Properties predicted by machine learning (not first-principles results).

We ran ML-r²SCAN on the Al₂O₃–AuPt interface (remark: a learned potential made the glass; this method failed a lab check) and found that its effective work function is 5.21 eV.